Surrogate-model predictions

Within ML-predicted r2SCAN+rVV10, a P6/mmm TaB$_2$(10$\bar{1}$1)/Fddd Ag$_2$SeO$_4$(011) stack (remark: this method failed a lab check: work of separation) is found to have a work of separation (WoS) of 1.36 J/m^2. Within ML-predicted r2SCAN+rVV10, a P6$_3$/mmc Ti$_2$InN(0001)/R$\bar{3}$m Ti$_8$C$_5$(0001) stack is found to have a work of separation (WoS) of 5.73 J/m^2. a P6$_3$/mmc Ru(0001)/Fd$\bar{3}$m YRh$_2$(111) stack was studied in ML-predicted r2SCAN+rVV10, where its work of separation (WoS) equals 3.89 J/m^2. I-43d Cu15Si4(110) on P4/mmm CoPt(001) was studied in ML-predicted r2SCAN+rVV10, where its work of separation (WoS) equals 4.15 J/m^2. Within ML-predicted r2SCAN+rVV10, a P6$_3$/mmc Ti$_2$GaC(0001)/Pnna GeAsSe(001) stack (remark: this method failed a lab check: work of separation) is found to have a work of separation (WoS) of 2.67 J/m^2. a Pm$\bar{3}$m TiTc(100)/F$\bar{4}$3m TbNiSb(110) stack was studied in ML-predicted r2SCAN+rVV10 (remark: this method failed a lab check: work of separation), where its work of separation (WoS) equals 3.4 J/m^2. Within ML-predicted r2SCAN+rVV10, a Pm$\bar{3}$m PrHg(110)/I4/mcm Co$_2$B(101) stack is found to have a work of separation (WoS) of 3 J/m^2. a Fm$\bar{3}$m PmPo(100)/P4$_2$/mnm FeGa$_3$(001) stack was studied in ML-predicted r2SCAN+rVV10 (remark: this method failed a lab check: work of separation), where its work of separation (WoS) equals 1.57 J/m^2. a Fd$\bar{3}$m SrPd$_2$(110)/P2$_1$3 PdGa(110) stack was studied in ML-predicted r2SCAN+rVV10, where its work of separation (WoS) equals 2.8 J/m^2. Within ML-predicted r2SCAN+rVV10, P63/mmc Hf(0001) on Pm-3m VRh3(100) is found to have a work of separation (WoS) of 5.71 J/m^2. Within ML-predicted r2SCAN+rVV10, P-3m1 HfS2(0001) deposited on R-3m RbLaS2(10-14) is found to have a work of separation (WoS) of 0.37 J/m^2. Within ML-predicted r2SCAN+rVV10, a Fm$\bar{3}$m Th(100)/P4$_2$/mnm Ti$_2$N(111) stack is found to have a work of separation (WoS) of 2.77 J/m^2. a P$\bar{4}$m2 Ga$_2$AsP(100) [zincblende (110)]/F$\bar{4}$3m YNiSb(110) stack was studied in ML-predicted r2SCAN+rVV10, where its work of separation (WoS) equals 1.49 J/m^2. P4/mbm V3B2(201) on P-6m2 WC(11-20) was studied in ML-predicted r2SCAN+rVV10, where its work of separation (WoS) equals 4.98 J/m^2. Within ML-predicted r2SCAN+rVV10, Re(0001) on Ti-ended Ti5Si3(10−11) (Mn5Si3 structure) (remark: this method has passed no lab check, and failed one on pairs that react) is found to have an interfacial cleavage energy of 4.4 J/m^2. C2/m NbTe2(10-1) on R-3m Bi2Se3(0001) was studied in ML-predicted r2SCAN+rVV10 (remark: this method failed a lab check: work of separation), where its work of separation (WoS) equals 0.2 J/m^2.